orthorhombic Mn3GeO4 (space group Pmn2_1); ML-r2SCAN+U; formation energy: -1.73 eV/atom
monoclinic CeAsSe3 (space group P2_1/c); ML-r2SCAN+rVV10; formation energy: -1.17 eV/atom
ZnO–Ga2O3–GeO2 glass (51.8 mol% ZnO, 17.6 mol% Ga2O3, 30.6 mol% GeO2); ML-r2SCAN+rVV10 (remark: a learned potential made the glass); formation energy: -1.76 eV/atom
Fm-3m Mg2Sn(111) on F-43m GaP(111)B; ML-r2SCAN+rVV10 (remark: this method failed a lab check); work of separation: 1.18 J/m²
triclinic Zr2(MoO4)3 (space group P-1); ML-r2SCAN+U and HSE06; static dielectric constant: 15.8
rhombohedral Ca9Si5 (calcium silicide) (space group R32); ML-DFT (r2SCAN); bulk modulus: 40.7 GPa
orthorhombic MnSc2Se2S2 (space group Imma), (103) slab; ML-DFT (r2SCAN); surface energy: 0.54 J/m2
cubic BiBS3O12 (space group Fd-3m); ML-GW (G0W0 from r2SCAN); estimated band gap: 7.48 eV